## K2GeTe4(100) surface in P21/c
ML-r2SCAN meta-GGA results
E_vac − E_VBM: 4.77 eV

## La2NI3(101) surface in P-1
ML-r2SCAN meta-GGA results
E_vac − E_VBM: 6.00 eV

## rubidium gold gallium hydride (Rb2AuGaH6) in Cm, (20-1) facet
ML-r2SCAN meta-GGA results
E_vac − E_VBM: 4.97 eV

## sodium cobalt hafnium sulfide (NaCoHfS3) in P21/m, (013) facet
ML-r2SCAN+rVV10 results
E_vac − E_VBM: 4.33 eV

## lithium manganese tin oxide (Li2MnSnO4) in P2/m, (11-1) facet
ML-r2SCAN+U results
E_vac − E_VBM: 4.28 eV

## Sr6Fe2O8(NH2)F(10-1) surface in C2
ML-r2SCAN meta-GGA results
E_vac − E_VBM: 3.21 eV

## CaLaMnTiO6 in Pc, (101) surface
ML-r2SCAN+U results
E_vac − E_VBM: 4.37 eV

## magnesium gallium nitride (Mg3Ga4N6) in P-3m1, (0001) facet
ML-r2SCAN meta-GGA results
E_vac − E_VBM: 3.89 eV

## NaBa2ReO6 in I4/m, (121) surface
ML-r2SCAN meta-GGA results
E_vac − E_VBM: 5.37 eV

## ordered LiI0.8Br0.2(100) surface in Fm-3m
ML-r2SCAN meta-GGA results
E_vac − E_VBM: 6.41 eV

## TeO2(001) surface in Pbcn
ML-r2SCAN+U results
E_vac − E_VBM: 6.19 eV

## bismuth gallium aluminum oxide (BiGa2AlO6) in R-3m, (0001) facet
ML-DFT (PBEsol) results
E_vac − E_VBM: 4.85 eV

## Rb2NaI3 in Immm, (011) surface
ML-r2SCAN meta-GGA results
E_vac − E_VBM: 5.69 eV

## AgPtSbS3 in Pbcm, (110) surface
ML-r2SCAN+rVV10 results
E_vac − E_VBM: 5.32 eV

## Ba2Ti3O8 in Pmn21, (010) surface
ML-r2SCAN meta-GGA results
E_vac − E_VBM: 5.27 eV

## Se2MnP(100) surface in I-42d
ML-r2SCAN meta-GGA results
E_vac − E_VBM: 5.50 eV

## CeHf3O8 in Pm-3m, (111) surface
ML-r2SCAN meta-GGA results
E_vac − E_VBM: 6.83 eV

## K2CaMg2SnTe2 in R-3m, (10-14) surface
ML-r2SCAN+rVV10 results
E_vac − E_VBM: 3.17 eV

## B4AsP3(102) surface in I-42m
ML-r2SCAN meta-GGA results
E_vac − E_VBM: 5.56 eV

## barium zinc oxide (Ba2ZnO3) in C2/c, (110) facet
ML-r2SCAN meta-GGA results
E_vac − E_VBM: 3.33 eV

## zinc iron gallium oxide (ZnFeGaO4) in R3m, (11-20) facet
ML-r2SCAN meta-GGA results
E_vac − E_VBM: 5.62 eV

## cesium zinc tin telluride (Cs2ZnSnTe4) in Fddd, (001) facet
ML-r2SCAN+rVV10 results
E_vac − E_VBM: 4.56 eV

## Ba4Sr6Y2Hf7N18(102) surface in P21
ML-r2SCAN meta-GGA results
E_vac − E_VBM: 2.44 eV

## La2Mg3N4 in P63/mmc, (0001) surface
ML-r2SCAN+rVV10 results
E_vac − E_VBM: 3.23 eV